Please note that all values here are machine-learned estimates of the indicated method's results, not actual calculations or measurements. Some random noise has been added.

For a layer of Pb(001) on a substrate of Ti2N(111) (anti-rutile type) with 2.1e14 atoms/cm² of N sandwiched between them (remark: not checked against measurements), we find the ML-predicted r²SCAN work of separation (relaxed separated slabs minus the joined interface, per unit area, with the impurity on its preferred side) to be about 0.4 J m⁻².
Applied to Au(001) bonded to NaCl(110) (rock salt type) with Mn at a dose of 9.1e14 cm^-2 in between (remark: this method failed a lab check: a work of adhesion's change between two substrates), ML-predicted r2SCAN+rVV10 gives the separation energy per unit area (after relaxation, impurity kept on the side that minimizes the energy) as 0.7 J m⁻².
Estimated relaxed film-substrate work of separation for the interface between Pd(001) and ZrO2(110) (polar orthorhombic hafnia structure) containing Zr at a dose of 2.7e14 cm^-2 (remark: not checked against measurements) (ML-predicted r²SCAN): 1.6 J m⁻².
With the ML-predicted r2SCAN+rVV10 functional, the work of adhesion (energy per area to part the interface into relaxed surfaces, leaving the impurity where the energy is lower) for the CuAu(101)/Ni2Si(210) (Co2Si type) stack with O at a coverage of 0.39 ML between the layers (remark: this method has passed no lab check, and failed one on pairs that react) works out to about 1.6 J m⁻².
If you need the relaxed separation energy per unit area for an interface holding Zr at an areal density of 10.7 nm^-2 between In(101) and HfO2(-111) (baddeleyite structure) (remark: this method failed a lab check: a work of adhesion's change between two substrates), ML-predicted r2SCAN+rVV10 gives about 2.25 J m⁻².
